Task: estimate the ML-r2SCAN with HSE06's shift result for amorphous Ta91Mg9 oxide (remark: a learned potential made the glass; this method failed a lab check).
Answer: predicted optical band gap Eg from the Tauc plot 4.68 eV

Q: What does ML-r2SCAN with HSE06's shift give for amorphous B91Ti9 oxide (remark: a learned potential made the glass; this method failed a lab check)?
A: The predicted optical band gap Eg from the Tauc plot is 5.19 eV.

Q: What does ML-r2SCAN with HSE06's shift give for glassy Hf0.56Nb0.44O1.81N0.27 (remark: a learned potential made the glass; this method failed a lab check)?
A: The predicted optical band gap Eg from the Tauc plot is 3.66 eV.

Task: estimate the ML-r2SCAN with HSE06's shift result for glassy GeO1.22N0.52 (remark: a learned potential made the glass; this method failed a lab check).
Answer: predicted optical band gap Eg from the Tauc plot 3.53 eV

Q: What does ML-r2SCAN with HSE06's shift give for glassy SiO2–GeO2–TiO2 (52 mol% SiO2, 39 mol% GeO2, 9 mol% TiO2) (remark: a learned potential made the glass; this method failed a lab check)?
A: The predicted optical band gap Eg from the Tauc plot is 5.32 eV.

Q: What does ML-r2SCAN with HSE06's shift give for glassy HfO2–Y2O3 (69.3 mol% HfO2, 30.7 mol% Y2O3) (remark: a learned potential made the glass; this method failed a lab check)?
A: The predicted optical band gap Eg from the Tauc plot is 5.49 eV.

Q: What does ML-r2SCAN with HSE06's shift give for amorphous Hf47Y47Bi6 oxide (remark: a learned potential made the glass; this method failed a lab check)?
A: The predicted optical band gap Eg from the Tauc plot is 4.67 eV.

Task: estimate the ML-r2SCAN with HSE06's shift result for amorphous Co87Si13 oxide (remark: a learned potential made the glass; this method failed a lab check).
Answer: predicted optical band gap Eg from the Tauc plot 3.75 eV

Q: What does ML-r2SCAN with HSE06's shift give for amorphous Si58La34Cu8 oxynitride with 37% N (remark: a learned potential made the glass; this method failed a lab check)?
A: The predicted optical band gap Eg from the Tauc plot is 4.24 eV.

Task: estimate the ML-r2SCAN with HSE06's shift result for glassy Sc2O3–B2O3–Y2O3–SiO2 (45.7 mol% Sc2O3, 32.4 mol% B2O3, 12.4 mol% Y2O3, 9.5 mol% SiO2) (remark: a learned potential made the glass; this method failed a lab check).
Answer: predicted optical band gap Eg from the Tauc plot 5.84 eV

Task: estimate the ML-r2SCAN with HSE06's shift result for amorphous Si46Ta25Ga17Al12 oxide (remark: a learned potential made the glass; this method failed a lab check).
Answer: predicted optical band gap Eg from the Tauc plot 5.19 eV

Q: What does ML-r2SCAN with HSE06's shift give for glassy WO3–B2O3 (83 mol% WO3, 17 mol% B2O3) (remark: a learned potential made the glass; this method failed a lab check)?
A: The predicted optical band gap Eg from the Tauc plot is 4.06 eV.

Q: What does ML-r2SCAN with HSE06's shift give for glassy Al41Te46Se13 (at.%) (remark: a learned potential made the glass; this method failed a lab check)?
A: The predicted optical band gap Eg from the Tauc plot is 1.73 eV.

Q: What does ML-r2SCAN with HSE06's shift give for amorphous Hf64Zr31Si5 oxide (remark: a learned potential made the glass; this method failed a lab check)?
A: The predicted optical band gap Eg from the Tauc plot is 5.30 eV.

Q: What does ML-r2SCAN with HSE06's shift give for glassy Ta2O5–HfO2–Y2O3–TiO2 (37.3 mol% Ta2O5, 26.9 mol% HfO2, 11.9 mol% Y2O3, 23.9 mol% TiO2) (remark: a learned potential made the glass; this method failed a lab check)?
A: The predicted optical band gap Eg from the Tauc plot is 4.49 eV.

Q: What does ML-r2SCAN with HSE06's shift give for amorphous Zn39Sb28Te33 (remark: a learned potential made the glass; this method failed a lab check)?
A: The predicted optical band gap Eg from the Tauc plot is 0.90 eV.

Q: What does ML-r2SCAN with HSE06's shift give for glassy Al2O3–Nb2O5–HfO2 (35.5 mol% Al2O3, 25.8 mol% Nb2O5, 38.7 mol% HfO2) (remark: a learned potential made the glass; this method failed a lab check)?
A: The predicted optical band gap Eg from the Tauc plot is 4.40 eV.

Q: What does ML-r2SCAN with HSE06's shift give for glassy Ga26Ge74 (at.%) (remark: a learned potential made the glass; this method failed a lab check)?
A: The predicted optical band gap Eg from the Tauc plot is 0.60 eV.

Task: estimate the ML-r2SCAN with HSE06's shift result for amorphous Si58La28Fe14 oxynitride with 23% N (remark: a learned potential made the glass; this method failed a lab check).
Answer: predicted optical band gap Eg from the Tauc plot 4.32 eV

Task: estimate the ML-r2SCAN with HSE06's shift result for glassy Nb0.58Si0.42O1.37N0.61 (remark: a learned potential made the glass; this method failed a lab check).
Answer: predicted optical band gap Eg from the Tauc plot 3.34 eV

Q: What does ML-r2SCAN with HSE06's shift give for glassy Al2O3–SiO2–BaO–SrO (57.5 mol% Al2O3, 20.5 mol% SiO2, 17.3 mol% BaO, 4.7 mol% SrO) (remark: a learned potential made the glass; this method failed a lab check)?
A: The predicted optical band gap Eg from the Tauc plot is 5.82 eV.

Q: What does ML-r2SCAN with HSE06's shift give for glassy Ta2O5–SiO2–HfO2 (50.4 mol% Ta2O5, 30.1 mol% SiO2, 19.5 mol% HfO2) (remark: a learned potential made the glass; this method failed a lab check)?
A: The predicted optical band gap Eg from the Tauc plot is 4.85 eV.

Task: estimate the ML-r2SCAN with HSE06's shift result for glassy Hf0.65Al0.35O0.3N1.01 (remark: a learned potential made the glass; this method failed a lab check).
Answer: predicted optical band gap Eg from the Tauc plot 3.14 eV

Q: What does ML-r2SCAN with HSE06's shift give for glassy Zn26B26Se39S9 (at.%) (remark: a learned potential made the glass; this method failed a lab check)?
A: The predicted optical band gap Eg from the Tauc plot is 2.62 eV.

Q: What does ML-r2SCAN with HSE06's shift give for glassy Sc2O3–TiO2 (70.9 mol% Sc2O3, 29.1 mol% TiO2) (remark: a learned potential made the glass; this method failed a lab check)?
A: The predicted optical band gap Eg from the Tauc plot is 4.58 eV.

Q: What does ML-r2SCAN with HSE06's shift give for glassy Al25Si10Se65 (at.%) (remark: a learned potential made the glass; this method failed a lab check)?
A: The predicted optical band gap Eg from the Tauc plot is 2.57 eV.

Task: estimate the ML-r2SCAN with HSE06's shift result for glassy Y0.39Si0.31B0.3O1.16N0.33 (remark: a learned potential made the glass; this method failed a lab check).
Answer: predicted optical band gap Eg from the Tauc plot 4.96 eV

Q: What does ML-r2SCAN with HSE06's shift give for glassy HfO2–Ta2O5–SiO2 (67.8 mol% HfO2, 13 mol% Ta2O5, 19.2 mol% SiO2) (remark: a learned potential made the glass; this method failed a lab check)?
A: The predicted optical band gap Eg from the Tauc plot is 5.08 eV.

Q: What does ML-r2SCAN with HSE06's shift give for amorphous B59Mo29Si12 oxide (remark: a learned potential made the glass; this method failed a lab check)?
A: The predicted optical band gap Eg from the Tauc plot is 4.37 eV.

Q: What does ML-r2SCAN with HSE06's shift give for glassy Si0.62Ti0.33Ba0.05O1.08N0.58 (remark: a learned potential made the glass; this method failed a lab check)?
A: The predicted optical band gap Eg from the Tauc plot is 3.54 eV.

Q: What does ML-r2SCAN with HSE06's shift give for glassy HfO2–Al2O3–SiO2 (70.8 mol% HfO2, 12.4 mol% Al2O3, 16.9 mol% SiO2) (remark: a learned potential made the glass; this method failed a lab check)?
A: The predicted optical band gap Eg from the Tauc plot is 5.71 eV.

Q: What does ML-r2SCAN with HSE06's shift give for glassy SrO–SiO2–ZrO2–Ta2O5 (85.9 mol% SrO, 8.1 mol% SiO2, 5.1 mol% ZrO2, 1 mol% Ta2O5) (remark: a learned potential made the glass; this method failed a lab check)?
A: The predicted optical band gap Eg from the Tauc plot is 4.22 eV.